Output of a DFT surrogate for known or invented materials:

ML-r2SCAN gives the (001) strontium difluoride surface in Pnma, #62 (from the bulk band edges) an ionization potential (IP) of 7.45 eV.
ML-HSE06 gives LiCdWF8 in I-4, #82 a predicted band gap of 2.46 eV.
ML-r2SCAN+rVV10 predicts that C6H2Co2Br2O4 in P43, #78 has a hole effective mass of 15.2 m_0.
ML-r2SCAN with HSE06 band edges gives Br substituting for S in AIS in I-42d, #122 (remark: further charges may be stable) a charge-state transition level (0/-) referenced to the VBM of 1.67 eV.
ML-r2SCAN+rVV10 with HSE06 band edges gives CsS(101) on a BeSe(110) substrate, fit 2 a valence band offset of CsS with respect to BeSe of 2.18 eV.
ML-r2SCAN predicts that a NbB/c-BN(001) Schottky contact has an interfacial energy γ of 4.47 J m-2.
ML-r2SCAN with HSE06 band edges predicts that a TiAl/Ge(100) Schottky contact (remark: this method failed a lab check) has an n-type Schottky barrier height of 0.43 eV.
ML-r2SCAN predicts that KBeAs in P2221, #17 has an isotopically pure average lattice thermal conductivity at 300 K (r2SCAN, BTE) of 4.6 W m⁻¹ K⁻¹.
ML-r2SCAN+rVV10 with HSE06 band edges predicts that a TaIr3(111) contact on Te4O9(0001) (remark: this method failed a lab check) has an n-type Schottky barrier height of 0.94 eV.
ML-r2SCAN with HSE06 band edges predicts that interstitial Nb in LuNbSe4 in I41/a (remark: further charges may be stable) has a charge-state transition level (0/-) referenced to the VBM of 1.06 eV.
ML-r2SCAN gives LiInTeSe in P-4m2, #115 a bulk modulus K of 30.9 GPa.
ML-r2SCAN+rVV10 gives a-Mg0.39In0.24Sb0.06Te0.31 (remark: a learned potential made the glass) a density ρ of 4.75 g cm⁻³.
ML-RPBE predicts that the (001) LiCdSnP3 surface in I-42d, #122 has a ΔE_C (RPBE) of 3.34 eV.
ML-r2SCAN with HSE06 band edges gives Ti5Te4 on Si(111) (remark: this method failed a lab check) an n-type Schottky barrier height of 0.39 eV.
ML-r2SCAN gives the (111) surface of Sc4RuPt2 in Cmcm a surface formation energy of 1.55 J m-2.
ML-r2SCAN+rVV10 predicts that LiCa7AsP4 in F-43m, #216 (remark: without LO-TO splitting) has a highest Γ-point phonon frequency of 331 cm^-1.